Q: What does ML-r²SCAN give for CaAg2GeSi [P4/nmm]?
A: The shear modulus is 30.5 GPa.

Q: What does ML-r²SCAN give for Ag5GaAl6 [C2/m, monoclinic]?
A: The shear modulus is 30.0 GPa.

Q: What does ML-r2SCAN+rVV10 give for Zr3Cd4GeSe12 [P1, triclinic]?
A: The shear modulus is 17.0 GPa.

Q: What does ML-r²SCAN give for Al2NbBi [P4_2/mmc, tetragonal]?
A: The shear modulus is 56 GPa.

Task: estimate the ML-r2SCAN+rVV10 result for BiLa5 [C2/m, monoclinic].
Answer: shear modulus 19.1 GPa

Task: estimate the ML-r²SCAN result for Yb2Fe12GeOs2Pb3 [Amm2, orthorhombic].
Answer: shear modulus 41.9 GPa

Task: estimate the ML-r²SCAN result for Rb2CdPuO6 [Fm-3m].
Answer: shear modulus 42.4 GPa

Task: estimate the ML-r2SCAN+rVV10 result for U3GaIn4Sn4 [P-43m, cubic].
Answer: shear modulus 36.1 GPa

Task: estimate the ML-r²SCAN result for LaWN3 [R-3, rhombohedral].
Answer: shear modulus 49.0 GPa

Task: estimate the ML-r²SCAN result for La12Ni6Al [Im-3, cubic].
Answer: shear modulus 13.3 GPa

Q: What does ML-r2SCAN+U give for PbFe7Si4O16 [P21/c]?
A: The shear modulus is 46.8 GPa.

Task: estimate the ML-r2SCAN+rVV10 result for TlDy4Ti3Se8 [R-3m, rhombohedral].
Answer: shear modulus 39.3 GPa

Q: What does ML-r2SCAN+U give for CoFe3In3TmO12 [Cmcm, orthorhombic]?
A: The shear modulus is 81 GPa.

Task: estimate the ML-r2SCAN+D4 result for Mo3SO12 [P2_1, monoclinic].
Answer: shear modulus 31.5 GPa

Q: What does ML-r2SCAN+rVV10 give for Sr3Sc2Zn4Sn4Ge2Rh2 [P4/nmm]?
A: The shear modulus is 36.1 GPa.

Q: What does ML-r²SCAN give for Sr3Y5In8Ni4Ag4 [P4mm, tetragonal]?
A: The shear modulus is 28.0 GPa.